Source of all values: a machine-learned model estimating the named method's output, not calculations or measurements. Some random noise has been added.

For the dopant segregation energy (positive if the dopant prefers the semiconductor interior to every interface site) of an interface between ScIn3 and Si(001) containing tin on the Si sublattice (remark: an idealized interface), estimated r²SCAN yields -0.35 eV.
With exchange and correlation described by estimated r²SCAN, the solute segregation energy (energy with the dopant at its preferred interface site less that with it in the semiconductor) for the Na_i defect at the plane of contact between RhSi and Ge(110) (remark: an idealized interface) is -1.1 eV.
Estimated r²SCAN predicts the minimum segregation energy (interface minus semiconductor interior, at the most favourable site) for selenium at a site normally held by Si at the interface between HfO2 and Si(001) (remark: an idealized interface; a learned potential made the glass) to be -0.4 eV.
The value we adopt for the estimated r²SCAN interface segregation energy (lowest-energy interface site minus semiconductor bulk site) of the W_i defect at an interface site in the WGe2/Si(111) stack (remark: an idealized interface) is about -2.0 eV.
In the estimated r²SCAN description of the Hf3Si2 (U3Si2 type)/Si(001) heterointerface hosting a single vanadium interstitial (remark: an idealized interface), the segregation energy (minimum dopant energy over interface sites minus its energy within the semiconductor) is -2.3 eV.
Estimated r²SCAN | the Hf3Ge2/Si(001) heterointerface hosting the Zn_Si substitutional defect (remark: an idealized interface) | energy of segregation (dopant at the optimal interface site minus dopant in the semiconductor) | -1.9 eV
For an interstitial chromium atom at an interface site in the Tl/Si(001) stack (remark: an idealized interface), we find the estimated r²SCAN segregation energy (dopant energy at the best interface site minus that inside the semiconductor) to be -0.6 eV.
Evaluating the interface segregation energy (referenced to the dopant inside the semiconductor, negative if the best interface site attracts it) for iron at an interstitial site placed at the Rh-on-Ge(001) interface (remark: an idealized interface) with estimated r²SCAN gives about -2.8 eV.
The estimated r²SCAN prediction for the best-site segregation energy of a single silver interstitial at an interface site in the Zr3Si2/Ge(110) stack (remark: an idealized interface) is -1.6 eV.
For arsenic on a host lattice site placed at the CoSi-on-Ge(111) interface (remark: an idealized interface), we find the estimated r²SCAN energy of segregation (dopant at the optimal interface site minus dopant in the semiconductor) to be -0.9 eV.
For the Ti3Pt5/Si(111) interface with a single germanium atom replacing Si (remark: an idealized interface), estimated r²SCAN gives the solute segregation energy (energy with the dopant at its preferred interface site less that with it in the semiconductor) as 0.22 eV.
The dopant segregation energy obtained with estimated r²SCAN for carbon substituting for Si at the buried interface of Ta0.6Si0.4O2.3-covered Si(001) (remark: an idealized interface; a learned potential made the glass) is about -1.10 eV.
Estimated interface segregation energy (lowest-energy interface site minus semiconductor bulk site) for an extra scandium atom between lattice sites at the Sr (fcc)/Ge(001) interface (remark: an idealized interface) (estimated r²SCAN): about -2.86 eV.
Density functional theory with estimated r²SCAN puts the segregation energy for an interstitial chromium atom at an interface site in the K (bcc)/Si(001) stack (remark: an idealized interface) at -1.0 eV.
In this work, the interface segregation energy (lowest-energy interface site minus semiconductor bulk site) for antimony at a site normally held by Ge sitting between the Gd3Si5 film and the Ge(001) surface (remark: an idealized interface) at the estimated r²SCAN level is about -1.8 eV.
If you need the interfacial dopant segregation energy for sulfur on the Si sublattice in the interfacial region of Al0.5Ca0.5O0.91N0.23/Si3Ge(001) (remark: an idealized interface; a learned potential made the glass), estimated r²SCAN gives about -1.2 eV.
